Machine-learning estimates for possibly hypothetical materials (not simulated directly).

formula  space group  theory  dip reflectance [%]
Ba7AsS5  #63  ML-r²SCAN+rVV10  15.7
ScHf2In3  Cmmm  ML-DFT (r2SCAN)  45.5
Zr3Rh3NiGe2  #189  ML-DFT (r2SCAN)  47.9
InAg12Pb2Se7  #166  ML-r²SCAN+rVV10  36.8
KCr15S24  #10  ML-DFT (r2SCAN)  27.6
Pd3AgBi  #11  ML-DFT (r2SCAN)  50.7
NbCuPtBa  #216  ML-DFT (r2SCAN)  40.4
CaPtBa2  #63  ML-DFT (r2SCAN)  27.0
MnNi8  I4/mmm  ML-DFT (r2SCAN)  59.5
Ba3HfMg2In9Co4  #99  ML-DFT (r2SCAN)  51.5
Co11Ga3  #38  ML-DFT (r2SCAN)  53.2
TiCu5Zn2  I4/mmm  ML-DFT (r2SCAN)  52.2
InMn5Ru6  Immm  ML-DFT (r2SCAN)  54.1
In3VIr4  P4/mmm  ML-DFT (r2SCAN)  51.3
Ba2AgMg  P4/mmm  ML-DFT (r2SCAN)  32.8
La4Sn2S  #12  ML-DFT (r2SCAN)  39.1
In5P  #12  ML-DFT (r2SCAN)  69.0
MgYIr4Si4  #123  ML-DFT (r2SCAN)  39.5
SmTa3C4  #7  ML-DFT (r2SCAN)  34.8
Ba3Fe4In4  #71  ML-DFT (r2SCAN)  47.5
MgRh2In4  #136  ML-DFT (r2SCAN)  46.6
Sr6Sn2AsIn  Fm-3m  ML-r²SCAN+rVV10  35.3
MnCo4Ga3  #47  ML-DFT (r2SCAN)  44.9
Sc9GaAg3Se6  #2  ML-DFT (r2SCAN)  29.6